Estimated by a model fitted to DFT

{"formula": "Ti₃O(0001) [P-31c]/Ta₂Te₃(20-1) [C2/m] interface", "xc": "ML-predicted r²SCAN+rVV10", "work of separation (WoS) [J m-2]": 1.98}
{"formula": "F-43m AlAs(110) on R-3m SrCN2(01-12)", "xc": "ML-predicted r²SCAN+rVV10", "work of separation (WoS) [J m-2]": 1.25}
{"formula": "Ta₄AlC₃(0001) [P6₃/mmc]/LuRh₂(100) [Fd-3m] interface", "xc": "ML-predicted r²SCAN+rVV10", "work of separation (WoS) [J m-2]": 4.55}
{"formula": "Sr₃BiN(110) [Pm-3m]/RbSmO₂(10-14) [R-3m] interface", "xc": "ML-predicted r²SCAN+rVV10", "work of separation (WoS) [J m-2]": 0.57}